Ag2MnSiS4 [I-42m, no. 121], neutral V_Ag, at the Ag-rich extreme by ML-r2SCAN meta-GGA => formation energy 0.7 eV
Zn3SbTe2 [Cmc2_1, no. 36], neutral V_Te, at the Te-rich extreme by ML-r²SCAN+rVV10 => formation energy 2.2 eV
SrPtIn [Pnma, no. 62], neutral V_Pt, at the Pt-rich extreme by ML-r2SCAN meta-GGA => formation energy 2.0 eV
Th2MoO4(SbO4)2 [C2/c], neutral O vacancy, O-rich by ML-r2SCAN meta-GGA => formation energy 2.2 eV
RaFe(SiO4)2 [C2/m, no. 12], neutral V_Fe, at the Fe-rich extreme by ML-r²SCAN+U => formation energy 9.0 eV
ordered Hf0.5Zr0.5N [R-3m, no. 166], neutral V_N, at the N-rich extreme by ML-r2SCAN meta-GGA => formation energy 3.6 eV
Ag3Al3Te4Se2 [C2, no. 5], neutral V_Te, at the Te-rich extreme by ML-r²SCAN+rVV10 => formation energy 2.5 eV
Ag2ScGaSi4O12 [C2], neutral O vacancy, O-rich by ML-HSE06 hybrid DFT => formation energy 4.7 eV
V4MoSb4 [I4/m, no. 87], neutral Vac_V, at the V-rich extreme by ML-r2SCAN meta-GGA => formation energy 1.4 eV
Rh2O [Cmcm], neutral O vacancy, O-rich by ML-r2SCAN meta-GGA => formation energy 2.3 eV
CaZr2Zn3 [P4/mmm, no. 123], neutral V_Zr, at the Zr-rich extreme by ML-r2SCAN meta-GGA => formation energy 1.9 eV
LuScCl6 [R-3, no. 148], neutral V_Cl, at the Cl-rich extreme by ML-r2SCAN meta-GGA => formation energy 4.5 eV
Mg3Zn2O5 [Immm], neutral O vacancy, O-rich by ML-r2SCAN meta-GGA => formation energy 5.3 eV
FeNiPt2 [P4/mmm, no. 123], neutral V_Ni, at the Ni-rich extreme by ML-r2SCAN meta-GGA => formation energy 1.3 eV
ZrNiSn [Pnma, no. 62], neutral V_Sn, at the Sn-rich extreme by ML-r2SCAN meta-GGA => formation energy 3.5 eV
Nb2Cr3Si3 [Amm2], neutral Cr vacancy, Cr-rich by ML-r2SCAN meta-GGA => formation energy 1.2 eV